Machine-learning estimates, not calculations

Calculations on vacancy-mediated vanadium diffusion on the silicon sublattice in 4H-SiC (q=0) with ML-estimated r2SCAN yield a migration barrier of 4.98 eV.